Estimates, from a fitted model

Columns: ML-estimated band gap [eV]; ML-estimated linear thermal expansivity [10⁻⁶/K]; ML-estimated static dielectric constant; ML-estimated compression modulus [gigapascals]; ML-estimated Debye temperature Θ_D [K]
TiPSe₄: 1.1 17 14.0 23 185
Er(AlO₂)₃: 7.1 7.3 10.5 190 677
BaHgSbSe₃: 1.7 17 20.3 30 154
ScK(WO₄)₂: 4.3 10 10.0 51 290
Na₁.₉ZnAg₀.₁Ge₂Se₆: 2.3 15 9.4 25 188
BSiAgSe4: 2.7 10 9.2 43 226
BaLi₁.₉₈Na₀.₀₂SnSe₄: 2.2 16 10.7 31 207
zinc manganese gallium selenide (Zn₀.₆Mn₀.₄Ga₂Se₄): 2.4 9 10.2 47 244
SrZr0.8Hf0.2V2O8: 2.9 4.9 13.4 69 383
calcium lead aluminum oxide (Ca₀.₉Pb₀.₁Al₄O₇): 6.1 4.4 9.1 120 584
Rb₃ZnCdBr₄Cl₃: 4.4 30 6.9 18 158
Te₂As₁.₅P₀.₅O₉: 4.0 11 13.0 53 335
ZnAlPS₀.₂Se₀.₈: 2.6 6.4 9.6 75 358
In0.9Ga0.1P: 1.5 5.1 12.4 70 312
aluminum indium nitride (Al₀.₃In₀.₇N): 2.0 4.8 11.1 150 478
LiCr(ClO₃)₄: 3.3 37 5.5 16 241